A fitted model's guesses for known or invented materials:

According to ML-DFT (PBEsol), Ba6Pt2As in C2/m has a resistivity ρ at 300 K of 69 μΩ cm.

At the ML-DFT (r2SCAN) level, Zn$_{2}$Fe$_{3}$NiPt$_{6}$Au$_{4}$ in I4/mmm shows a resistivity ρ at 300 K of 9.6 μΩ cm.

According to ML-DFT (r2SCAN), Tm15Nb3Cu9Te12S22 in Cmmm has a resistivity ρ at 300 K of 110 μΩ cm.

According to ML-DFT (r2SCAN), Zr$_{3}$Tc$_{2}$Mo in P4/mmm has a resistivity ρ at 300 K of 18.5 μΩ cm.

At the ML-DFT (r2SCAN) level, Hf2Rh5Ge3 in Cmc21 shows a resistivity ρ at 300 K of 126 μΩ cm.

At the ML-DFT (PBEsol) level, TmBeAl$_{6}$Fe$_{4}$Si$_{2}$ in P6/mmm shows a resistivity ρ at 300 K of 64 μΩ cm.

At the ML-DFT (r2SCAN) level, CaFe4Si2 in P42/mnm shows a resistivity ρ at 300 K of 39.7 μΩ cm.

According to ML-DFT (r2SCAN), Tl$_{6}$ClO$_{12}$ in R$\bar{3}$ has a resistivity ρ at 300 K of 37.9 μΩ cm.